1. Co4Ni16RuPt19 (space group I-4), (110) surface: ML-RPBE adsorption energy of S by RPBE -1.7 eV